# Properties predicted by machine learning (not first-principles results)

We ran ML-r2SCAN+rVV10 on a neutral vacant aluminum site in Al2GeSe (I-42d) (Al-rich growth conditions) and found that its E_f is 2.41 eV.

When a neutral Ir vacancy in La6Ir3Pt (P21/m) (Ir-rich) is calculated with ML-r²SCAN, the E_f is 1.76 eV.

We ran ML-r²SCAN on a neutral vacant silver site in La2Ag3Zn2 (Cmcm) (Ag-rich growth conditions) and found that its E_f is 0.85 eV.

We ran ML-r²SCAN on a neutral vacant carbon site in Cr2FeCuRu2C4 (Cmmm) (C-rich growth conditions) and found that its E_f is 0.29 eV.